Within ML-r2SCAN+rVV10, Sr3As4 (110)/Gd2O3 (110) is found to have an interface dipole of 1.21 eV. GeS (100)/Ca2Si (001) was studied in ML-r2SCAN+rVV10, where its interface dipole equals 1.53 eV. Within ML-r2SCAN+rVV10, NbO2 (100)/Ge (111) is found to have an interface dipole of -0.88 eV. Zr2N2S (0001)/hexagonal CdSe (10-10) was studied in ML-r2SCAN+rVV10, where its interface dipole equals -0.48 eV. P6/mmm TiB2(10-11) on P-1 Mg2V2O7(001) was studied in ML-r2SCAN+rVV10, where its interface dipole equals -0.14 eV. Ru (0001)/Al2SiO5 (10-1) [C2/c] was studied in ML-r2SCAN+rVV10, where its interface dipole equals 0.40 eV. Within ML-r2SCAN+rVV10, GdInO3 (10-10)/Bi2O2S (110) is found to have an interface dipole of -0.22 eV. Within ML-r2SCAN+rVV10, Al (111)/Ba2OTe (001) is found to have an interface dipole of 1.30 eV. Within ML-r2SCAN+rVV10, P63/mmc Co(10-11) on Pnnm RuSb2(101) is found to have an interface dipole of 0.35 eV. Co2Si (001)/Cu2HgSiS4 (110) was studied in ML-r2SCAN+rVV10, where its interface dipole equals 0.09 eV. Pnma PdSi(101) on P-3m1 SrZn2P2(0001) was studied in ML-r2SCAN+rVV10, where its interface dipole equals 0.57 eV. AlGaAs2 (100) [zincblende (110)]/cubic CdSe (110) was studied in ML-r2SCAN+rVV10, where its interface dipole equals 0.13 eV.